Approximate values: calculated results with some random noise added.

Note on the phosphorus-antimony pair (P_Ge–Sb_Si) in zinc-blende SiGe (F-43m, No. 216, chemically ordered alloy) (remark: P_Ge–Sb_Si(+2) can rearrange into a lower defect): Eb (energy cost of separating the pair) for EF = Ev + Eg/2 with approximate HSE is about -0.5 eV.
The shift in band alignment of germanium with respect to Si₀.₂₅Ge₀.₇₅ for substitutional Sn on Ge or Si sites at the Ge/Si₀.₂₅Ge₀.₇₅(001) interface (1.59×10¹⁴ cm⁻²) (remark: the alloy is an ordered stand-in), according to approximate HSE, is about 0.0 eV.
Within approximate r²SCAN+rVV10 with HSE06 band edges, the φBn for I4/mcm cobalt distannide (101) on F-43m NbRuSb(110) (remark: this method failed a lab check: a barrier's change between two metals on one substrate) comes to 0.12 eV.
If approximate HSE is used for C on O's site next to Sr on Zr's site in monoclinic ZrO2 (P21/c), the resulting transition level (4-/2-) below Ec is about 1.0 eV.
Modelling the copper-zinc pair (Cu_Ga–Zn_Ga) in zinc-blende GaAs with approximate r²SCAN, one finds that the energy of the lowest-lying structure found with net charge -3 and pair distance 5.67 Å, referenced to the closest pair is -0.03 eV.
